In2Se2.7Te0.3 is characterized by an ML-estimated band gap of 1.92 eV.
LiFe0.3Cd1.7O4 / ML-estimated bulk modulus / 80 gigapascals
For the model, Lu3Sn2H17 gets an ML-estimated enthalpy of formation from the elements of -0.18 eV per atom.
What's the ML-estimated modulus of compression of Na4Rh24? It's 200 GPa.
Quick answer: Co(ClO3)2 has a room-temperature ML-estimated band gap of 4.31 electron volts.
In SmBiSTeO, ML-estimated Debye characteristic temperature is 186 kelvin.
The tabulated ML-estimated Young modulus of La4AlSbS9 is 63 GPa.
Actually the ML-estimated band-gap energy of NaBe4As3 is 1.25 electron-volts.